{"compound": "SrSc2Hf6", "space_group": "#191", "method": "ML-r²SCAN", "L*": 78}
{"compound": "Hf3NbAl15Ga2Cu", "space_group": "#216", "method": "ML-r²SCAN", "L*": 82}
{"compound": "ScMgGa2", "space_group": "#63", "method": "ML-r²SCAN", "L*": 80}
{"compound": "Y3ScSi3", "space_group": "#62", "method": "ML-r²SCAN", "L*": 74}
{"compound": "Pd2Sr4As3O2", "space_group": "#216", "method": "ML-r2SCAN+rVV10", "L*": 60}
{"compound": "thiospinel CuPt2S4", "method": "ML-r²SCAN", "L*": 73}
{"compound": "Y3Ru2Zn3", "space_group": "#63", "method": "ML-r²SCAN", "L*": 81}
{"compound": "La4Pd2In5", "space_group": "#10", "method": "ML-r²SCAN", "L*": 79}
{"compound": "Zr8AlTe2", "space_group": "#12", "method": "ML-r²SCAN", "L*": 78}
{"compound": "Li2TlTe3", "space_group": "#25", "method": "ML-r2SCAN+rVV10", "L*": 61}
{"compound": "TiRh5F2", "space_group": "#139", "method": "ML-r²SCAN", "L*": 83}
{"compound": "Ir2ZrIn", "space_group": "Pmmm", "method": "ML-r²SCAN", "L*": 76}
{"compound": "Sc4TaIr5", "space_group": "P4/mmm", "method": "ML-r²SCAN", "L*": 76}
{"compound": "Ca3Y2BRh2Au7", "space_group": "R3m", "method": "ML-r²SCAN", "L*": 80}
{"compound": "LaNi6Ge6", "space_group": "#71", "method": "ML-r²SCAN", "L*": 77}
{"compound": "Ca2Dy", "space_group": "#38", "method": "ML-r²SCAN", "L*": 82}
{"compound": "La3BCCl3", "space_group": "#11", "method": "ML-r²SCAN", "L*": 58}
{"compound": "Mg3Zr3TaN8", "space_group": "R-3m", "method": "ML-r²SCAN", "L*": 55}
{"compound": "Y4Mg3In", "space_group": "#123", "method": "ML-r²SCAN", "L*": 78}
{"compound": "NbGa8AsPt", "space_group": "#147", "method": "ML-r²SCAN", "L*": 82}
{"compound": "Hf10Al2In3O5", "space_group": "Fmmm", "method": "ML-r²SCAN", "L*": 78}
{"compound": "La2RhPt3Ga4", "space_group": "#115", "method": "ML-r²SCAN", "L*": 78}
{"compound": "ScNbSn2RuRh7", "space_group": "#8", "method": "ML-r²SCAN", "L*": 81}
{"compound": "ThMnGe3Ru4", "space_group": "#191", "method": "ML-r²SCAN", "L*": 76}
{"compound": "LaZrLi4", "space_group": "#191", "method": "ML-r²SCAN", "L*": 85}
{"compound": "ScRh6GeAs3", "space_group": "#174", "method": "ML-r²SCAN", "L*": 77}
{"compound": "VNiRuIn", "space_group": "#216", "method": "ML-r²SCAN", "L*": 80}
{"compound": "Sc3Co2In", "space_group": "#123", "method": "ML-r²SCAN", "L*": 74}
{"compound": "LaInGe", "space_group": "#187", "method": "ML-r²SCAN", "L*": 76}
{"compound": "Hf3ScV5N4", "space_group": "#65", "method": "ML-r²SCAN", "L*": 76}
{"compound": "Pd4Au5Zn2", "space_group": "#10", "method": "ML-r²SCAN", "L*": 80}
{"compound": "La2Pd4GaSi3", "space_group": "P-4m2", "method": "ML-r²SCAN", "L*": 77}